Output of a DFT surrogate for materials that may not exist.

1. C8H12N6O6 (space group P21, No. 4): ML-HSE06 hybrid DFT predicted E_gap 4.10 eV
2. K2SrPb2UO9 (space group P-3m1): ML-HSE06 hybrid DFT predicted E_gap 2.58 eV
3. ZrAl6Ta17O36 (space group P1, No. 1): ML-HSE06 hybrid DFT predicted E_gap 1.16 eV
4. RbNaSiSeS2 (space group C2/m): ML-HSE06 hybrid DFT predicted E_gap 3.55 eV
5. EuCa3B8F32 (space group P-1, No. 2): ML-HSE06 hybrid DFT predicted E_gap 4.33 eV
6. Sr4PTe3 (space group Pma2, No. 28): ML-HSE06 hybrid DFT predicted E_gap 1.06 eV
7. K4Mo2O9 (space group Cm, No. 8): ML-HSE06 hybrid DFT predicted E_gap 4.53 eV
8. Na3LiC4O8 (space group P1, No. 1): ML-HSE06 hybrid DFT predicted E_gap 5.07 eV
9. Sr3NiHf4O12 (space group Cmcm): ML-PBE0 predicted E_gap 5.44 eV
10. Ba4Ge2As2Se5S5 (space group P-62m, No. 189): ML-HSE06 hybrid DFT predicted E_gap 1.80 eV
11. PaTi3N4 (space group C2/m): ML-HSE06 hybrid DFT predicted E_gap 0.00 eV
12. Rb2SeO3 (space group P-3m1, No. 164): ML-HSE06 hybrid DFT predicted E_gap 5.72 eV
13. NiPo (space group P6322, No. 182): ML-HSE06+D3 predicted E_gap 0.00 eV
14. Tl3PdF6 (space group P-1): ML-HSE06 hybrid DFT predicted E_gap 2.26 eV
15. C10H10N2MnS8 (space group P2, No. 3): ML-HSE06 hybrid DFT predicted E_gap 2.02 eV
16. VTa2ZrAs2C2 (space group P21/m, No. 11): ML-HSE06 hybrid DFT predicted E_gap 0.00 eV
17. SrGa2P2 (space group P63/mmc): ML-DD-r2SCANH with spin-orbit coupling predicted E_gap 0.80 eV
18. H2Te2O3I4 (space group Fdd2, No. 43): ML-HSE06 hybrid DFT predicted E_gap 2.15 eV
19. ZrTiAl2Zn2Ir2 (space group F-43m): ML-DD-RSH-CAM with spin-orbit coupling predicted E_gap 0.78 eV
20. IrCr7Nd8O24 (space group P-1, No. 2): ML-HSE06 hybrid DFT (remark: 4f levels left out) predicted E_gap 2.23 eV
21. SrCa2As2O8 (space group R-3, No. 148): ML-HSE06 hybrid DFT predicted E_gap 6.04 eV
22. Zn3Be9Te2Se9S (space group R3m, No. 160): ML-G0W0 with spin-orbit coupling predicted E_gap 3.08 eV
23. In3RbO5 (space group Pnma, No. 62): ML-G0W0 with spin-orbit coupling predicted E_gap 3.50 eV
24. C6H8Br2O2S (space group C2/c, No. 15): ML-HSE06 hybrid DFT predicted E_gap 4.82 eV